Estimated by a model fitted to DFT

| compound | symmetry | system | functional | association energy (neutral pair from neutral constituents, > 0 is attractive) [eV] |
|---|---|---|---|---|
| monoclinic HfO2 | P21/c | As on Hf's site next to Br on O's site | estimated HSE06 | 3.42 |